amorphous As15Se5Te80 by ML-r²SCAN+D3 (remark: a learned potential made the glass) => formation energy 0.12 eV/atom
BiLaO₁₀Tc₂ (P2₁, #4) by ML-r2SCAN => predicted band gap 2.69 eV
junction between In₀.₆₈₇₅Al₀.₃₁₂₅P and Si₀.₃₁₂₅Ge₀.₆₈₇₅, strained to InP (001) by ML-HSE06+SOC (remark: this method failed a lab check) => hole barrier from the first layer into the second -0.92 eV
InNbSn (P4/mbm, #127) by ML-r2SCAN => plasma frequency 3.12 eV
CuRe deposited on a-HfO₂, with 4.5 O/nm² at the interface by ML-r2SCAN (remark: a learned potential made the glass; this method failed a lab check) => effective work function 4.80 eV
fluorite-type nickel disilicide (110)/ferroelectric orthorhombic zirconia(110) interface by ML-r²SCAN+rVV10 with HSE06 band edges (remark: this method failed a lab check) => electron barrier 1.47 eV
ruthenium aluminide (110) on barium oxide (001) (rock salt structure) by ML-r²SCAN+rVV10 (remark: this method failed a lab check) => work of separation 1.05 J/m²
Mg in Cu at 600 K by ML-r2SCAN => free energy of segregation to grain boundaries -0.46 eV
Nb₁₃Ru₃S₃ (010) surface (P-1, #2) by ML-RPBE => work function 3.76 eV
AgAsO₅Te (110) surface (Pbcn, #60), from the bulk band edges by ML-r2SCAN => ionization energy 6.47 eV
Ag₈AlIn₂ (31-1) surface (C2/m, #12) by ML-r2SCAN => surface energy 0.81 J/m2
Ge₈Yb₃ (010) surface (P-1, #2) by ML-r2SCAN => work function 4.10 eV
CaIr₅Si₂ (100) surface (Immm, #71) by ML-r2SCAN => work function 4.56 eV
Ca0.5Pb0.5Zr0.5Hf0.5O3/KTaO3 on SrTiO3(001) by an ML model of a dielectric-dependent hybrid+SOC (remark: this method failed a lab check) => hole barrier from the first layer into the second 1.33 eV
junction between InAs₀.₈₇₅Sb₀.₁₂₅ and In₀.₃₇₅Al₀.₆₂₅As₀.₄₃₇₅Sb₀.₅₆₂₅, strained to Ge (110) by ML-HSE06+SOC (remark: this method failed a lab check) => electron barrier from the first layer into the second 0.64 eV
a-Al₂O₃–BaO–SiO₂ (28.2 mol% Al₂O₃, 53.8 mol% BaO, 17.9 mol% SiO₂) by ML-r²SCAN with HSE06's shift (remark: a learned potential made the glass; this method failed a lab check) => predicted Tauc gap 5.31 eV
a-Si₄₅Sb₁₇S₃₈ (at.%) by an ML model of a learned potential => density 2.97 g/cm³
CoIr₂PdZr₈ (P2/m, #10) by ML-r2SCAN => plasma frequency 2.74 eV
junction between sodium niobate and La₀.₅Y₀.₅ScO₃, strained to PbHf₀.₇₅Ti₀.₂₅O₃ (001) by an ML model of a dielectric-dependent hybrid+SOC (remark: this method failed a lab check) => electron barrier from the first layer into the second 2.90 eV
Ag3Si2 (P-1), (02-1) surface by ML-r2SCAN => surface energy 0.69 J/m2
AgAu₂InSr (I-4m2, #119) by ML-r2SCAN => shear modulus 15.1 GPa
Ag₂Pd₃S₈Sn₃ (Pmn2₁, #31) by ML-HSE06 => predicted band gap 0.57 eV
B₂Ga₂GeO₈ (C2/m, #12) by ML-r2SCAN => static permittivity 9.4
Hf₂Au/β-Ga₂O₃(100) interface by ML-r²SCAN with HSE06 band edges (remark: this method failed a lab check) => electron barrier 0.01 eV